Surrogate-model predictions

* ZB indium monophosphide, indium-site carbon adjacent to a hydrogen interstitial defect: estimated hybrid DFT (HSE06) (remark: shallow levels aren't counted) (2+/0) defect level above the top of the valence band 0.72 eV
* α-aluminum(III) oxide [No. 167], aluminum-site boron adjacent to aluminum-site lanthanum: ML-estimated hybrid DFT (HSE06) E$_{b}$ (B$_{Al}$[2-] + La$_{Al}$[0] → (B$_{Al}$-La$_{Al}$)[2-], energy cost of separating the pair) 1.06 eV
* α-calcium difluoride, calcium-site tin adjacent to a fluorine self-interstitial: surrogate hybrid DFT (HSE06) E$_{b}$ (Sn$_{Ca}$[0] + F$_{i}$[-] → (Sn$_{Ca}$-F$_{i}$)[-], energy cost of separating the pair) 0.31 eV
* β-trisilicon tetranitride [No. 176], nitrogen-site arsenic adjacent to nitrogen-site sulfur: ML-predicted hybrid DFT (HSE06) E$_{b}$ (As$_{N}$[+] + S$_{N}$[+] → (As$_{N}$-S$_{N}$)[2+], energy cost of separating the pair) -0.25 eV
* MgO [Fm-3m], C on O's site next to P on O's site: surrogate hybrid DFT (HSE06) E$_{b}$ (C$_{O}$[+] + P$_{O}$[+] → (C$_{O}$-P$_{O}$)[2+], energy cost of separating the pair) 3.27 eV
* zinc-blende boron monoarsenide [No. 216], diffusion of interstitial vanadium, q=0: ML-hybrid DFT (HSE06) migration barrier 2.65 eV
* monoclinic hafnium(IV) oxide [No. 14], vacancy-assisted diffusion of substitutional nitrogen on oxygen sites, q=+1: surrogate DFT (r2SCAN) migration barrier 2.26 eV
* zinc-blende ZnTe [No. 216], diffusion of interstitial platinum, q=+2: surrogate DFT (r2SCAN) migration barrier 0.77 eV